## Ag2Ca3Al2F14 (space group I213)
ML-r²SCAN results
Debye temperature of the mean phonon frequency: 543 K

## orthorhombic aluminium telluride (Al₂Te₃) (space group Imm2)
ML-r2SCAN+rVV10 results
Debye temperature of the mean phonon frequency: 326 K

## orthorhombic Ag₃Sr₂TaN₄ (space group Pnnm)
ML-r²SCAN results
Debye temperature of the mean phonon frequency: 488 K

## Pb6NiRu2O12 (space group C2/m)
ML-r2SCAN+U results
Debye temperature of the mean phonon frequency: 514 K

## ScTiO4 (space group P21/c)
ML-r²SCAN results
Debye temperature of the mean phonon frequency: 714 K

## tetragonal Ni₂PtO₄ (space group P4₁22)
ML-r²SCAN results
Debye temperature of the mean phonon frequency: 712 K

## orthorhombic barium dimolybdate (BaMo₂O₇) (space group Cmc2₁)
ML-r²SCAN results
Debye temperature of the mean phonon frequency: 706 K

## monoclinic Cu₂MnGeSe₂S₂ (space group C2)
ML-r²SCAN results
Debye temperature of the mean phonon frequency: 338 K